CoSiTe(100) surface (space group P21/c, monoclinic) / ML-r2SCAN+rVV10 / mean tensile surface stress (τ11 + τ22)/2 0.66 N/m
Nb2Ni21Si6 (space group Fm-3m), (111) surface / ML-DFT (r2SCAN) / mean tensile surface stress (τ11 + τ22)/2 2.69 N/m
SrTeO4 (strontium tellurate) (space group Pnma, orthorhombic), (210) surface plane / ML-DFT (r2SCAN) / mean tensile surface stress (τ11 + τ22)/2 0.81 N/m
K2Ag2In (space group Immm), (112) surface / ML-DFT (r2SCAN) / mean tensile surface stress (τ11 + τ22)/2 0.30 N/m
Pd5Mg2GeB2(211) surface (space group P4/mbm, tetragonal) / ML-DFT (r2SCAN) / mean tensile surface stress (τ11 + τ22)/2 1.70 N/m
InNbCsTe3(001) surface (space group P21/m, monoclinic) / ML-r2SCAN+rVV10 / mean tensile surface stress (τ11 + τ22)/2 0.13 N/m
LiYS2(010) surface (space group P212121, orthorhombic) / ML-DFT (r2SCAN) / mean tensile surface stress (τ11 + τ22)/2 0.22 N/m
Sc2Pt2Ir (space group P4/mbm), (110) surface / ML-DFT (r2SCAN) / mean tensile surface stress (τ11 + τ22)/2 1.85 N/m